Properties predicted by machine learning for real and hypothetical materials (not simulated directly):

- Mo5Si3(101)/CaMg2As2(0001): ML-r2SCAN+rVV10 (remark: this method failed a lab check) work of separation 1.86 J/m²
- PbSe(100)/Y6WO12(01-12), coincidence cell 2: ML-r2SCAN+rVV10 (remark: this method failed a lab check) work of separation 0.90 J/m²
- 4H-SiC–a-Nb0.7Hf0.3O2.35 interface: ML-r2SCAN with hybrid band edges (remark: a learned potential made the glass; this method failed a lab check) electron barrier -0.09 eV
- TaPt3 deposited on Si(100): ML-r2SCAN with HSE06 band edges (remark: this method failed a lab check) electron barrier 0.62 eV